# Approximate values from a learned model for materials that may not exist (not simulated directly)

Q: What does ML-DFT-r2SCAN give for RbPa2O4(PO4) (P2_1/c)?
A: The mean lattice thermal conductivity with one isotope of each element at 300 K by the Boltzmann equation in r2SCAN is 1.33 W/(m K).

Q: What does ML-r2SCAN+rVV10 give for BaYAgTe2S (Cmcm) (calculated at 300 K)?
A: The isotopically pure lattice thermal conductivity is 1.98 W/(m K).

Q: What does ML-DFT-r2SCAN give for Ca2SrTeO6 (C2/m) (calculated at 300 K)?
A: The isotopically pure lattice thermal conductivity is 2.91 W/(m K).

Task: estimate the ML-DFT-r2SCAN result for Rb8Na4Li4Te7Se (C2/c) (calculated at 300 K).
Answer: isotopically pure lattice thermal conductivity 0.64 W/(m K)

Q: What does ML-DFT-r2SCAN give for Mn2GeSnAs4 (I-4) (calculated at 300 K)?
A: The isotopically pure lattice thermal conductivity is 10.7 W/(m K).

Task: estimate the ML-r2SCAN+U result for MnCrSbO6 (Pbcn) (calculated at 300 K).
Answer: isotopically pure lattice thermal conductivity 23.0 W/(m K)

Task: estimate the ML-r2SCAN+rVV10 result for RaSr4Sn2Hg2Se3S8 (Ama2) (calculated at 300 K).
Answer: isotopically pure lattice thermal conductivity 0.55 W/(m K)

Q: What does ML-DFT-r2SCAN give for ScHfNbO6 (P42nm) (at 300 K)?
A: The isotopically pure lattice thermal conductivity is 7.2 W/(m K).

Q: What does ML-r2SCAN+rVV10 give for Mg2Mn3Zn3Cd4Se12 (R-3m)?
A: The mean lattice thermal conductivity with one isotope of each element at 300 K by the Boltzmann equation in r2SCAN is 2.98 W/(m K).

Task: estimate the ML-r2SCAN+rVV10 result for Sn8TeAs2S4O6 (Ama2) (temperature: 300).
Answer: mean lattice thermal conductivity with one isotope of each element at 300 K by the Boltzmann equation in r2SCAN 1.03 W/(m K)

Task: estimate the ML-r2SCAN+rVV10 result for the lithium barium antimonide LiBaSb (Pnma) (calculated at 300 K).
Answer: isotopically pure lattice thermal conductivity 2.35 W/(m K)

Task: estimate the ML-DFT-r2SCAN result for the lead copper scandium telluride PbCuScTe3 (Cmcm) (calculated at 300 K).
Answer: isotopically pure lattice thermal conductivity 0.81 W/(m K)

Q: What does ML-DFT-r2SCAN give for the cadmium beryllium selenide CdBeSe2 (R-3m) (calculated at 300 K)?
A: The isotopically pure lattice thermal conductivity is 2.53 W/(m K).

Q: What does ML-DFT-r2SCAN give for Cs6Ga2Sn3GeO14 (C2/c) (calculated at 300 K)?
A: The isotopically pure lattice thermal conductivity is 0.79 W/(m K).

Task: estimate the ML-r2SCAN+U result for Sc21Al3O8F40 (P2_1/c) (calculated at 300 K).
Answer: isotopically pure lattice thermal conductivity 2.72 W/(m K)

Q: What does ML-r2SCAN+rVV10 give for Li2NbO2N (C2/c) (temperature: 300)?
A: The mean lattice thermal conductivity with one isotope of each element at 300 K by the Boltzmann equation in r2SCAN is 6.3 W/(m K).

Q: What does ML-DFT-r2SCAN give for YMoN3 (Cc) (at 300 K)?
A: The isotopically pure lattice thermal conductivity is 5.4 W/(m K).

Task: estimate the ML-DFT-r2SCAN result for Be2Mo2BN5 (R3m).
Answer: mean lattice thermal conductivity with one isotope of each element at 300 K by the Boltzmann equation in r2SCAN 49 W/(m K)

Q: What does ML-DFT-r2SCAN give for the barium chromium oxide BaCrO4 (P2_1/c)?
A: The mean lattice thermal conductivity with one isotope of each element at 300 K by the Boltzmann equation in r2SCAN is 1.12 W/(m K).

Q: What does ML-r2SCAN+rVV10 give for MgCdTeSe (R3m)?
A: The mean lattice thermal conductivity with one isotope of each element at 300 K by the Boltzmann equation in r2SCAN is 6.8 W/(m K).

Task: estimate the ML-r2SCAN+rVV10 result for SrMg2O4 (I41/a).
Answer: mean lattice thermal conductivity with one isotope of each element at 300 K by the Boltzmann equation in r2SCAN 5.4 W/(m K)

Q: What does ML-DFT-r2SCAN give for the cesium tantalum vanadium oxide CsTaV2O8 (P2_1/m) (calculated at 300 K)?
A: The isotopically pure lattice thermal conductivity is 1.33 W/(m K).

Task: estimate the ML-DFT-r2SCAN result for the cesium lithium niobium oxide CsLi4NbO5 (P-1) (temperature: 300).
Answer: mean lattice thermal conductivity with one isotope of each element at 300 K by the Boltzmann equation in r2SCAN 2.34 W/(m K)

Q: What does ML-DFT-r2SCAN give for GaBS3 (Cc) (calculated at 300 K)?
A: The isotopically pure lattice thermal conductivity is 10.8 W/(m K).

Q: What does ML-DFT-r2SCAN give for the zirconium nitride Zr3N4 (R-3m) (calculated at 300 K)?
A: The isotopically pure lattice thermal conductivity is 4.8 W/(m K).

Q: What does ML-DFT-r2SCAN give for Sc3Al5O12 (P1) (temperature: 300)?
A: The mean lattice thermal conductivity with one isotope of each element at 300 K by the Boltzmann equation in r2SCAN is 10.6 W/(m K).

Task: estimate the ML-DFT-r2SCAN result for Mg2HgZn2Se5 (I-4m2).
Answer: mean lattice thermal conductivity with one isotope of each element at 300 K by the Boltzmann equation in r2SCAN 2.39 W/(m K)

Q: What does ML-r2SCAN+rVV10 give for SrAs4Se2 (Pnnm) (at 300 K)?
A: The isotopically pure lattice thermal conductivity is 1.72 W/(m K).

Q: What does ML-DFT-r2SCAN give for the potassium sodium lead oxide K2Na14Pb3O14 (Immm) (calculated at 300 K)?
A: The isotopically pure lattice thermal conductivity is 2.04 W/(m K).

Task: estimate the ML-DFT-r2SCAN result for Ca2Sc4MoPd2O15 (P-1) (calculated at 300 K).
Answer: isotopically pure lattice thermal conductivity 3.8 W/(m K)

Task: estimate the ML-DFT-r2SCAN result for the potassium gallium aluminum oxide KGaAl4O8 (P-42m) (calculated at 300 K).
Answer: isotopically pure lattice thermal conductivity 5.2 W/(m K)

Q: What does ML-r2SCAN+rVV10 give for the barium tin telluride BaSnTe2 (R-3m) (temperature: 300)?
A: The mean lattice thermal conductivity with one isotope of each element at 300 K by the Boltzmann equation in r2SCAN is 0.93 W/(m K).